{"compound": "amorphous Si0.96La0.04O1.1N0.59", "method": "ML-r²SCAN+rVV10", "remark": "a learned potential made the glass", "density [g/cm³]": 2.8}
{"compound": "amorphous Si15Ga9Se51Te25", "method": "ML-r²SCAN+rVV10", "remark": "a learned potential made the glass", "density [g/cm³]": 4.3}